Formula & Symmetry & Method & ΔHf [eV per atom] \\
\hline
Li3MgSn & R3m, rhombohedral & ML-r2SCAN meta-GGA & -0.33 \\
SbO(PuO4) & C2/c & ML-r2SCAN+U & -2.27 \\
Sc4BiSb2S & P2/m, monoclinic & ML-r2SCAN meta-GGA & -1.25 \\
KBaAs & P63/mmc, hexagonal & ML-r2SCAN+rVV10 & -0.99 \\
CaZr4Nb2Mo2O16 & P21/m & ML-r2SCAN meta-GGA & -3.08 \\
In2MoO6 & Pbcn, orthorhombic & ML-r2SCAN meta-GGA & -1.93 \\
YAuSi & Pmmm, orthorhombic & ML-DFT (PBEsol) & -0.87 \\
Sc4O5 & I-4m2, tetragonal & ML-r2SCAN meta-GGA & -3.49 \\